Estimates, from a fitted model

# ML-estimated characteristic Debye temperature [K]; ML-estimated total thermal conductivity [W/(cm K)]
La0.56Ce0.44CrGe3 | 263, 0.020
BaCo2 | 169, 0.08
YbNi4Mg | 324, 0.22
Ta0.62Au0.38 (Im-3m, No. 229) | 238, 0.17
K2NiCr4O14·2H2O | 328, 0.018
Sr2Zn2FeAs2O2 | 257, 0.022
Bi2MoO2 | 182, 0.052
LaBi2Pt | 171, 0.09